Surrogate-model predictions

We ran ML-predicted HSE on P on C's site next to Te on C's site in C [Fd-3m] (remark: shallow levels aren't counted) and found that its (+3/+2) defect level below the bottom of the conduction band is 3.77 eV.
We ran surrogate HSE on a Cl–Sc defect pair (ClO–ScTi) in anatase titanium dioxide [I4$_{1}$/amd] (remark: shallow levels aren't counted) and found that its (+2/0) defect level below the bottom of the conduction band is 2.41 eV.
When a Ge–Cu defect pair (Ge$_\text{Si}$–Cu$_\text{i}$) in α-quartz silica [P3$_{2}$21] is calculated with ML-estimated HSE (remark: shallow levels aren't counted), the (+1/-1) defect level below the bottom of the conduction band is 2.76 eV.
When a Si–Cu defect pair (Si$_\text{O}$–Cu$_\text{i}$) in α-alumina is calculated with surrogate HSE (remark: shallow levels aren't counted), the (+4/+3) defect level below the bottom of the conduction band is 6.11 eV.
We ran ML-predicted HSE on a Na–W defect pair (NaSn–WSn) in rutile tin dioxide [P4$_{2}$/mnm] (remark: shallow levels aren't counted) and found that its (+1/0) defect level below the bottom of the conduction band is 2.36 eV.
When As on Hf's site next to S on O's site in monoclinic HfO2 [P21/c] is calculated with ML-predicted HSE (remark: shallow levels aren't counted), the (+7/+5) defect level below the bottom of the conduction band is 5.2 eV.